Estimates for ideal, clean interfaces

Calculations on a C2/m Pt<sub>3</sub>Si(110)/Fm-3m Na<sub>2</sub>Se(110) stack with ML-r2SCAN+rVV10 (remark: this method failed a lab check: work of separation) yield a W<sub>sep</sub> of 1.17 J m⁻². Calculations on a Fd-3m YPt<sub>2</sub>(110)/I4/mcm Mo<sub>2</sub>B(101) stack with ML-r2SCAN+rVV10 yield a W<sub>sep</sub> of 4.63 J m⁻². With ML-r2SCAN+rVV10, we obtain for Fm-3m TbTe(100) on Pnnm CuSe2(101) a W<sub>sep</sub> of 1.32 J m⁻². Calculations on a P4<sub>2</sub>/mnm CoGa<sub>3</sub>(111)/Cmc2<sub>1</sub> MoP<sub>2</sub>(111) stack with ML-r2SCAN+rVV10 yield a W<sub>sep</sub> of 2.1 J m⁻². Calculations on R-3m RbYS2(11-20) on P63/m AcCl3(10-10) with ML-r2SCAN+rVV10 yield a W<sub>sep</sub> of 0.47 J m⁻². With ML-r2SCAN+rVV10, we obtain for a P4/mbm Nb<sub>3</sub>B<sub>2</sub>(111)/Pm-3m LaMg(100) stack a W<sub>sep</sub> of 2.79 J m⁻². Calculations on a Fm-3m Cs<sub>2</sub>ZrCl<sub>6</sub>(100)/Aea2 Si<sub>2</sub>CN<sub>4</sub>(100) stack with ML-r2SCAN+rVV10 yield a W<sub>sep</sub> of 0.19 J m⁻². With ML-r2SCAN+rVV10, we obtain for a P6<sub>3</sub>/mmc Nb<sub>2</sub>GaC(0001)/Fm-3m ScN(100) stack (remark: this method failed a lab check: work of separation) a W<sub>sep</sub> of 2.38 J m⁻². Calculations on a Pm-3m HoHg(111)/Fm-3m TbTe(100) stack with ML-r2SCAN+rVV10 yield a W<sub>sep</sub> of 1.43 J m⁻². With ML-r2SCAN+rVV10, we obtain for P63/mmc Nb2AlC(10-10) on I4/mcm BaTe2(100) (remark: this method failed a lab check: work of separation) a W<sub>sep</sub> of 1.05 J m⁻². Calculations on a P-42<sub>1</sub>c Pd<sub>4</sub>Se(001)/Fm-3m LaMg<sub>3</sub>(100) stack with ML-r2SCAN+rVV10 yield a W<sub>sep</sub> of 4.06 J m⁻². Calculations on a P4<sub>2</sub>/mnm TiO<sub>2</sub>(100)/R-3m NaHF<sub>2</sub>(01-12) stack with ML-r2SCAN+rVV10 yield a W<sub>sep</sub> of 0.5 J m⁻². Calculations on I4/mcm Ni2B(101) on P63/mmc Tm(0001) with ML-r2SCAN+rVV10 yield a W<sub>sep</sub> of 4.45 J m⁻². With ML-r2SCAN+rVV10, we obtain for P-421c Pd4Se(100) on Im-3m Na(111) a W<sub>sep</sub> of 1.95 J m⁻². With ML-r2SCAN+rVV10, we obtain for an I4/mcm Pt<sub>3</sub>Ge(211)/Fm-3m Ir(111) stack a W<sub>sep</sub> of 3.86 J m⁻². With ML-r2SCAN+rVV10, we obtain for monoclinic tungsten trioxide-structured WO<sub>3</sub>(010) covered by Ce(111) (remark: this method failed a lab check: a work of adhesion's change between two substrates) a W<sub>sep</sub> of 3.06 J m⁻². Calculations on a P6<sub>3</sub>/mmc C(0001)/Pm-3m LaMg(100) stack with ML-r2SCAN+rVV10 yield a W<sub>sep</sub> of 1.19 J m⁻². With ML-r2SCAN+rVV10, we obtain for P42/nmc HfO2(001) on Cmc21 Gd3GaO6(110) a W<sub>sep</sub> of 1.69 J m⁻². With ML-r2SCAN+rVV10, we obtain for P4/nmm ZrSiSe(001) on I-42m Cu2HgGeS4(001) (remark: this method failed a lab check: work of separation) a W<sub>sep</sub> of 0.31 J m⁻². With ML-r2SCAN+rVV10, we obtain for Si-terminated X1 oxyorthosilicate-structured La<sub>2</sub>SiO<sub>5</sub>(010) covered by V(110) (remark: this method failed a lab check: a work of adhesion's change between two substrates) a W<sub>sep</sub> of 1.62 J m⁻². Calculations on I4/mmm TiAl3(101) on P-62m Pd2Ge(10-10) with ML-r2SCAN+rVV10 yield a W<sub>sep</sub> of 3.54 J m⁻². Calculations on an I2<sub>1</sub>3 Hg<sub>3</sub>S<sub>2</sub>Cl<sub>2</sub>(100)/Fm-3m NaBr(100) stack with ML-r2SCAN+rVV10 yield a W<sub>sep</sub> of 0.27 J m⁻². With ML-r2SCAN+rVV10, we obtain for a Fm-3m HgF<sub>2</sub>(111)/Fd-3m Lu<sub>2</sub>Sn<sub>2</sub>O<sub>7</sub>(110) stack a W<sub>sep</sub> of 1.08 J m⁻². Calculations on a Cmcm ScGe(111)/I4/mcm Pt<sub>3</sub>Ge(112) stack with ML-r2SCAN+rVV10 yield a W<sub>sep</sub> of 3.21 J m⁻². With ML-r2SCAN+rVV10, we obtain for a R-3m PtCoO<sub>2</sub>(01-12)/F-43m BP(111)A stack (remark: this method failed a lab check: work of separation) a W<sub>sep</sub> of 2.27 J m⁻². Calculations on a P-42<sub>1</sub>m AgYTe<sub>2</sub>(100)/P2/c ScTaO<sub>4</sub>(010) stack with ML-r2SCAN+rVV10 yield a W<sub>sep</sub> of 0.25 J m⁻². Calculations on Ta-terminated CuAl2-structured Ta<sub>2</sub>B(001) covered by Os(0001) with ML-r2SCAN+rVV10 (remark: this method has passed no lab check, and failed one on pairs that react) yield a W<sub>sep</sub> of 6.03 J m⁻². Calculations on a Pnma LaYO<sub>3</sub>(100)/I4/mcm RbN<sub>3</sub>(112) stack with ML-r2SCAN+rVV10 yield a W<sub>sep</sub> of 0.86 J m⁻². With ML-r2SCAN+rVV10, we obtain for Pnnm OsSb2(110) on P-4m2 CdZnTe2(112) [zincblende (110)] a W<sub>sep</sub> of 0.54 J m⁻². With ML-r2SCAN+rVV10, we obtain for P-31c Ti3O(0001) on P-3m1 MgAl2C2(0001) (remark: this method failed a lab check: work of separation) a W<sub>sep</sub> of 2.64 J m⁻². With ML-r2SCAN+rVV10, we obtain for a Pm-3m MgAu(110)/I4<sub>1</sub>22 CdAs<sub>2</sub>(100) stack (remark: this method failed a lab check: work of separation) a W<sub>sep</sub> of 1.06 J m⁻². Calculations on Pm-3m ScRh3(100) on Pmmn Cu3Sn(001) with ML-r2SCAN+rVV10 yield a W<sub>sep</sub> of 3.65 J m⁻².